Estimates from a network trained on simulations

Crystal  Space group  Case  Theory  Remark  Result
La4Lu3AlO12  P-1  -  ML-r²SCAN  without LO-TO splitting  top zone-centre optical mode 666 cm^-1
orthorhombic Ca3Al2P4  No. 58  -  ML-r²SCAN  -  mean κ_lat at room temperature with no phonon–isotope scattering (r2SCAN phonon BTE) 4.8 W/m-K
rhombohedral InCoO3  No. 148  As_O defect, in the growth that favours it most  ML-r2SCAN with HSE06 band edges  further charges may be stable  formation energy (EF = Eg/2) 5.25 eV
LaTe on AlN(0001)  -  -  ML-r2SCAN with HSE06 band edges  this method failed a lab check  Ec − EF at the interface 0.90 eV
a-SiO2/a-HfO2 interface with Ho–Zr oxide interlayer (cation ratio 50:50)  -  -  ML-r²SCAN  a learned potential made the glass; this method failed a lab check; the HfO2 is largely crystalline  Vth shift -0.209 V
cubic Sr2MnTiO6  No. 225  -  ML-r2SCAN+U  -  bulk elastic modulus 193 GPa
Pd(001) on LaPO4(001) (monazite structure)  -  -  ML-r2SCAN+rVV10  this method failed a lab check  work of separation 0.90 J m⁻²
amorphous Sn54In32C14 oxide  -  -  ML-r2SCAN+rVV10  a learned potential made the glass  formation energy relative to the pure elements -1.81 eV atom⁻¹